# ML estimates for real and hypothetical materials (not first-principles results)

We ran ML-r2SCAN+rVV10 on Cu(001) on a Ni2Si(210) substrate (remark: this method failed a lab check) and found that its work of separation is 3.44 J/m².
When LaScMoO6 (#149) is calculated with ML-HSE06, the predicted band gap is 3.86 eV.
We ran ML-r2SCAN on the (111) surface of TaTi6Sn (Pm-3) and found that its surface energy is 1.94 J/m2.
We ran an ML model of the study of a defect (r2SCAN, against HSE06's band edges) on Na_i in MgB7 (#74) (remark: further charges may be stable) and found that its defect's formation energy in mid-gap, under the growth that favours it is 1.88 eV.
We ran ML-r2SCAN with HSE06's shift on melt-quenched amorphous Hf17.3Zr9Ti7O66.7 (remark: a learned potential made the glass; this method failed a lab check) and found that its predicted Tauc gap is 4.37 eV.
We ran ML-HSE06 + SOC on the interface of In0.25Al0.4375Ga0.3125N with In0.1875Al0.5625Ga0.25N, pseudomorphic on Al0.25Ga0.75N(0001) (remark: this method failed a lab check) and found that its hole barrier from the first layer into the second is 0.16 eV.
When Va_Se in Ge5P12Se5 (#6) is calculated with ML-HSE06 (remark: further charges may be stable), the transition level above valence band (0/-1) is 0.65 eV.
We ran ML-PBEsol on Nb36MoSi23 (#25) and found that its bulk modulus is 207 GPa.
When Tl2AgYCl6 (P21/c) is calculated with ML-r2SCAN+rVV10, the hole mass is 1.95 m_e.
We ran ML-r2SCAN on Tl2CaSiO4 (#20) (calculated at 300 K) and found that its isotopically pure lattice thermal conductivity is 0.76 W/(m K).
When a stack of two KHg5Cl11 monolayers is calculated with ML-r2SCAN+rVV10 (remark: this method failed a lab check), the work of separation is 0.371 J/m².
We ran ML-HSE06 on K4P2Se6·4H2O (#58) and found that its predicted band gap is 2.67 eV.
When Ra3TiS5 (#140) is calculated with ML-r2SCAN+rVV10, the hole mass is 0.88 m_e.
We ran ML-r2SCAN with HSE06 band edges on La on Ba's site in BaIn2O4 (P21/m) (in the growth that favours it most) (remark: further charges may be stable) and found that its formation energy with Fermi level in mid gap is -0.67 eV.
When Ge_Si in Ca2ThSi8O20 (#97) is calculated with ML-r2SCAN with HSE06 band edges (remark: further charges may be stable), the transition level above valence band (0/-1) is 5.93 eV.
We ran ML-HSE06 on N2S3Cl (#61) and found that its predicted band gap is 2.10 eV.
When amorphous Ge83Hf17 oxide is calculated with ML-r2SCAN+rVV10 (remark: a learned potential made the glass), the formation energy is -2.03 eV/atom.
We ran ML-HSE06 with spin-orbit coupling where it matters, averaged at 300 K, over all directions on SrHg4Be3Se8 (#1) (carriers: holes) and found that its mean hole mass in HSE06 is 0.76 mₑ.
When Cl_O in DyBi2O4I (#123) is calculated with ML-r2SCAN with HSE06 band edges (remark: further charges may be stable; 4f levels left out), the transition level above valence band (0/-1) is 2.49 eV.
We ran ML-r2SCAN on ordered Sr1.5Ca1.5P2 (#2) and found that its electronic permittivity is 6.60.
When AlNbMnO5 (#4) is calculated with ML-r2SCAN+rVV10, the predicted band gap is 1.73 eV.
We ran ML-r2SCAN on LiSb5S8 (#8) and found that its hole mass is 1.02 m_e.
We ran ML-r2SCAN on the (21-30) surface of Zr3ZnC2 (#194) and found that its surface energy is 1.86 J/m2.
We ran ML-r2SCAN+rVV10 with HSE06 band edges on SrHfO3(010) [Pnma] covered by Ta(110) [Im-3m] (remark: this method failed a lab check) and found that its electron barrier is 1.70 eV.